Machine-learning estimates, not calculations

Q: What does ML-predicted r2SCAN+rVV10 give for P63/mmc Ho(10-11) on P63/mmc Ti2AlC(0001)?
A: The separation work is 3.06 J/m2.

Q: What does ML-predicted r2SCAN+rVV10 give for iridium(110) deposited on rubidium sulfide (110) (remark: this method failed a lab check: work of separation)?
A: The separation work is 1.63 J/m2.

Q: What does ML-predicted r2SCAN+rVV10 give for RbErO$_{2}$(0001) deposited on magnesium germanium phosphide (001)?
A: The separation work is 0.44 J/m2.

Q: What does ML-predicted r2SCAN+rVV10 give for divanadium carbide (010) deposited on zinc metatitanate (0001) (remark: this method failed a lab check: work of separation)?
A: The separation work is 2.32 J/m2.

Task: estimate the ML-predicted r2SCAN+rVV10 result for palladium silicide (11$\bar{2}$1) with an Al$_{3}$Sc(111) overlayer (remark: this method has passed no lab check, and failed one on pairs that react).
Answer: ideal work of separation (W$_{sep}$) 2.85 J/m2

Q: What does ML-predicted r2SCAN+rVV10 give for P63/mmc AuSn(0001) on R-3m Sr2NBr(0001) (remark: this method failed a lab check: work of separation)?
A: The separation work is 0.44 J/m2.

Q: What does ML-predicted r2SCAN+rVV10 give for palladium diantimonide (111) deposited on PtSn$_{2}$(111)?
A: The separation work is 2.01 J/m2.

Q: What does ML-predicted r2SCAN+rVV10 give for PtIn$_{2}$(111) deposited on NdCd(100)?
A: The separation work is 2.49 J/m2.